Predictions of a model fitted to DFT for materials that may not exist (not calculations).

We ran ML-r2SCAN+rVV10 with HSE06 band edges on Re(0001) on ZnO(11−20) (wurtzite structure) and found that its electron injection barrier is 0.0 eV.
We ran ML-r2SCAN+rVV10 with HSE06 band edges on CuPd(110)/La-terminated X1 oxyorthosilicate-type La2SiO5(010) and found that its electron injection barrier is 2.9 eV.